Approximate values: calculated results with some random noise added.

Question: For rock-salt thorium monophosphide (100) covered by hexagonal Ta3AlC2(0001), what is the work of separation in approximate r2SCAN+rVV10? Answer: 2.9 J/m².
Entry for a pair made of interstitial Li and an In dopant on a Hf site in monoclinic hafnium(IV) oxide (P21/c) (remark: some electrons of In_Hf–Li_i(-2) may be the host's own; some electrons of Li_i(-1) may be the host's own): approximate PBE0 binding energy (positive if they attract) (In_Hf(-1) + Li_i(-1) → In_Hf–Li_i(-2)) = 0.4 eV.
The value we adopt for the approximate r2SCAN binding energy (positive if they attract) (C_N(0) + Zn_Al(0) → C_N–Zn_Al(0)) of a pair made of a Zn dopant on an Al site and a C dopant on a N site in w-aluminium nitride is about 1.0 eV.
For the migration barrier (in all three dimensions) for the Ta–vacancy pair moving on the Co sublattice in cobalt disilicide (Fm-3m, fluorite-type), the approximate r2SCAN value is about 2.7 eV.
The table lists the approximate PBE0 binding energy (positive if they attract) (Al_Zr(0) + La_Hf(+1) → Al_Zr–La_Hf(+1)) for Al on Zr's site next to La on Hf's site in HfZrO4 (Pc, an ordered alloy) (remark: the host may rearrange around Al_Zr–La_Hf(+1); the host may rearrange around La_Hf(+1)) as about 1.71 eV.
For a system consisting of a pair made of interstitial F and a Ge dopant on a Si site in α-quartz silicon(IV) oxide (P3221) (remark: Ge_Si–F_i can rearrange into a lower defect; F_i can rearrange into a lower defect), the approximate HSE06 binding energy (positive if they attract) (between neutral defects) is 0.64 eV.
The approximate HSE06 value of the transition level above valence band (+1/0) for a pair made of a Zn dopant on a Ga site and a N dopant on an O site in beta-gallium sesquioxide (C2/m) (remark: N_O–Zn_Ga(+1) is lower with its parts further apart; N_O–Zn_Ga(+1) has rearranged away from the named sites; the host may rearrange around N_O–Zn_Ga(+1)) is 1.4 eV.
The predicted hole barrier for a diiridium phosphide/3C-SiC(100) Schottky junction (remark: this method failed its lab check), using approximate r2SCAN with HSE06 band edges, is 1.6 eV.
